1. Al2Sc2Y [P4/mbm, #127]: ML-r²SCAN absorption of a small sphere in water (700 to 1350 nm) 6.41 μm²/μm³
2. TiPtRu [P3m1, #156]: ML-r²SCAN absorption of a small sphere in water (700 to 1350 nm) 3.32 μm²/μm³